crystal & space group & case & method & remark & result \\
\hline
In(SeO3)F & P-1 & at 300 K & ML-r2SCAN & - & lattice thermal conductivity κ$_{pure}$ of isotopically pure material 3.0 W m⁻¹ K⁻¹ \\
NaGe & I41/a & - & ML-r2SCAN & - & formation energy -0.2 eV/atom \\
ZrB$_2$ on an AlGaAs$_2$(110) substrate & - & - & ML-r²SCAN with HSE06 band edges & this method failed a lab check & Schottky barrier height for electrons 0.7 eV \\
Ta(100) deposited on PtGeSe(010) & - & - & ML-r²SCAN+rVV10 & this method failed a lab check & separation work 3.0 J/m2 \\
B5 Ba10 Cu1 N12 & P4$_2$/m, No. 84 & - & ML-r2SCAN & - & r2SCAN-calculated ε$_{inf}$ 4.8 \\
Mg$_3$Ti$_4$Co$_4$Cu$_3$Sb$_7$ & R3, no. 146 & - & ML-r²SCAN+rVV10 & - & formation energy -0.4 eV/atom \\
Al$_2$SeO$_2$ & I4$_1$md, no. 109 & - & ML-r2SCAN & - & direction-averaged phonon thermal conductivity of the isotopically pure crystal at 300 K from the Boltzmann transport equation with r2SCAN 11 W m⁻¹ K⁻¹ \\
(GeO$_2$)$_{0.76}$(SrO)$_{0.24}$ glass & - & - & ML-r2SCAN & a learned potential made the glass & formation energy per atom (ΔE$_f$) -2.3 eV/atom \\
VIr on CdS(000-1) & - & - & ML-r²SCAN with HSE06 band edges & this method failed a lab check & Schottky barrier height for electrons 0.4 eV \\
CoSi$_2$ on an O-terminated diamond(110) substrate & - & - & ML-r2SCAN & - & energy per unit interface area -1.9 J/m2 \\
amorphous As21Ge14Te65 & - & - & an ML model of a learned potential & - & mass density (ρ) 5.3 g/cm³ \\
1L WSe$_2$ on a Cu(100) electrode & - & - & ML-r²SCAN+rVV10 & - & unrelaxed work of adhesion 0.9 J/m2 \\
LiIn$_5$O$_8$(010) slab & Pmma, no. 51 & - & ML-r2SCAN & - & surface energy γ 1.2 J/m2 \\
Rh2(CN2)3 & R-3c & (10-14) surface, from the bulk band edges & ML-r2SCAN & - & IP 6.4 eV \\
AlInAs$_2$(100) [zincblende (110)]/Gd$_3$GaO$_6$(110) junction & - & - & ML-r²SCAN+rVV10 with HSE06 band edges & 4f levels left out & hole barrier from AlInAs$_2$ into Gd$_3$GaO$_6$ 2.6 eV \\
Na$_3$(NTe$_3$)$_2$(N$_3$) & I4$_1$/acd, no. 142 & sodium diffusion via vacancies, ion charge: 1, path: the easiest & ML-r²SCAN on a learned potential's paths & - & diffusion barrier 0.4 eV \\